Formula & Space group & Method & Magnetic moment [μB/atom] \\
\hline
orthorhombic SnMgCu2Se3S & No. 31 & ML-r²SCAN & 0.000 \\
monoclinic AlSbSeS2 & No. 5 & ML-optB88-vdW & 0.000 \\
PtHf2S4 & Cm & ML-r²SCAN & 0.000 \\
monoclinic PuAg2Se2S & No. 12 & ML-r²SCAN & 0.167 \\
EuHBr & P4/nmm & ML-r²SCAN & 2.166 \\
cubic HfCa3N & No. 221 & ML-r²SCAN & 0.001 \\
BaBeNi4P8 & R3m & ML-r²SCAN & 0.000 \\
hexagonal Bi3Pa2La3 & No. 193 & ML-r2SCAN+rVV10 & 0.042 \\
tetragonal Cu2SrAs2 & No. 139 & ML-r2SCAN+rVV10 & 0.000 \\
Ga3Sn3BiTe8 & Cm & ML-r2SCAN+rVV10 & 0.000 \\
rhombohedral TiHfSc3P5 & No. 160 & ML-PBEsol & 0.000 \\
Pd2Te & I4/mmm & ML-r²SCAN & 0.000 \\
monoclinic EuSi2Mo6N4 & No. 10 & ML-r²SCAN & 0.181 \\
trigonal OsTaNi4 & No. 156 & ML-r²SCAN & 0.128 \\
monoclinic SnGa16Ca7Te16Se16 & No. 5 & ML-HSEsol & 0.000 \\
Al2WN4 & P21 & ML-r2SCAN+rVV10 & 0.000 \\